# Neural-network predictions for materials that may not exist

## Ti2Cu2In [P4/mbm, #127]
ML-r2SCAN meta-GGA results
absorption cross section per particle volume (C_abs/V) for a small sphere immersed in water, 700 to 1350 nm: 4.16 μm²/μm³

## Rh2AgSn [P4/mmm]
ML-r2SCAN meta-GGA results
absorption cross section per particle volume (C_abs/V) for a small sphere immersed in water, 700 to 1350 nm: 5.41 μm²/μm³

## SrLaIr4 [F-43m, #216]
ML-r2SCAN meta-GGA results
absorption cross section per particle volume (C_abs/V) for a small sphere immersed in water, 700 to 1350 nm: 2.60 μm²/μm³

## Ca2La4TiAs3Ir4 [P3m1, #156]
ML-r2SCAN meta-GGA results
absorption cross section per particle volume (C_abs/V) for a small sphere immersed in water, 700 to 1350 nm: 5.20 μm²/μm³

## Tb2YZn12Ir2 [Cmmm, #65]
ML-r2SCAN meta-GGA results
absorption cross section per particle volume (C_abs/V) for a small sphere immersed in water, 700 to 1350 nm: 4.21 μm²/μm³

## V12P7 [P-6, #174]
ML-r2SCAN meta-GGA results
absorption cross section per particle volume (C_abs/V) for a small sphere immersed in water, 700 to 1350 nm: 3.49 μm²/μm³

## Zn2MgIr3Sn4 [P-4m2, #115]
ML-r2SCAN meta-GGA results
absorption cross section per particle volume (C_abs/V) for a small sphere immersed in water, 700 to 1350 nm: 6.16 μm²/μm³

## Sn5BiTe4 [I4/mmm, #139]
ML-r2SCAN+rVV10 results
absorption cross section per particle volume (C_abs/V) for a small sphere immersed in water, 700 to 1350 nm: 1.81 μm²/μm³

## Y2MgAg [Pmma]
ML-r2SCAN meta-GGA results
absorption cross section per particle volume (C_abs/V) for a small sphere immersed in water, 700 to 1350 nm: 7.10 μm²/μm³

## Mg3Zn10Ni3Pd12 [P-1, #2]
ML-r2SCAN meta-GGA results
absorption cross section per particle volume (C_abs/V) for a small sphere immersed in water, 700 to 1350 nm: 4.82 μm²/μm³

## LiHfNi6Ge2As23 [R-3, #148]
ML-r2SCAN meta-GGA results
absorption cross section per particle volume (C_abs/V) for a small sphere immersed in water, 700 to 1350 nm: 3.45 μm²/μm³

## CaPd2Sn2 [C2/m, #12]
ML-r2SCAN meta-GGA results
absorption cross section per particle volume (C_abs/V) for a small sphere immersed in water, 700 to 1350 nm: 6.62 μm²/μm³